According to ML-HSE06, C6H4N2O7 [P2_1] has a high-frequency dielectric constant of 2.8.
According to ML-r²SCAN, C14H13NO2 [P-1] has an ion-clamped dielectric constant (r²SCAN) of 3.0.
At the ML-HSE06 level, Mo2SeS3 [Pm] shows a high-frequency dielectric constant of 12.
At the ML-HSE06 level, NiSn3Pd2F18 [R-3] shows a high-frequency dielectric constant of 2.4.
According to ML-r2SCAN+U and HSE06, CuSi4(PO4)6 [R-3] has a high-frequency dielectric constant of 2.6.
At the ML-HSE06, on the structure from r2SCAN+U level, Ac2Pr2V5Si4O22 [P-1] shows a high-frequency dielectric constant of 4.7.
According to ML-r²SCAN, AgMoO2(SbO4) [P2_12_12_1] has an ion-clamped dielectric constant (r²SCAN) of 4.7.
According to ML-r²SCAN, Zn2SnSiAs4 [I-4] has a high-frequency dielectric constant of 12.
According to ML-HSE06, BaRuSeO6 [P312] has a high-frequency dielectric constant of 4.2.
At the ML-HSE06 level, Ca(OH)Br [C2/m] shows a high-frequency dielectric constant of 2.8.
At the ML-r2SCANh level, Ba2LaZr3AsO8 [Pmma] shows a high-frequency dielectric constant of 5.4.
At the ML-r2SCAN+U and HSE06 level, RbBeNiF6 [P3] shows a high-frequency dielectric constant of 2.2.
According to ML-r2SCAN and HSE06, CuAuH6 [R-3] has a high-frequency dielectric constant of 6.0.
According to ML-r²SCAN, Zn2Cu6NiHg3F24 [P1] has an ion-clamped dielectric constant (r²SCAN) of 2.9.
According to ML-HSE06, Sr5Si2N6 [C2/m] has a high-frequency dielectric constant of 4.7.
At the ML-r2SCAN+U and HSE06 level, K2SrF4 [I4/mmm] shows a high-frequency dielectric constant of 1.9.
According to ML-r²SCAN, C14H19NO [Pc] has a high-frequency dielectric constant of 2.6.
At the ML-r²SCAN level, Ba3Nb2Se4S4 [R-3m] shows an ion-clamped dielectric constant (r²SCAN) of 7.9.
At the ML-r2SCAN and HSE06 level, Dion–Jacobson RbPrNb2O7 [Imma] shows a high-frequency dielectric constant of 4.0.
According to ML-r²SCAN, Y2Sc2Se3S3 [Pnma] has a high-frequency dielectric constant of 8.0.
At the ML-r²SCAN level, ScF3 [C2/m] shows an ion-clamped dielectric constant (r²SCAN) of 2.1.
According to ML-HSE06, BeSb2O6 [P-31m] has a high-frequency dielectric constant of 3.7.
At the ML-HSE06 level, CuFe2(V2O7)2 [P2_1/c] shows a high-frequency dielectric constant of 4.3.
At the ML-r²SCAN level, KNa2Sb [Fm-3m] shows an ion-clamped dielectric constant (r²SCAN) of 6.8.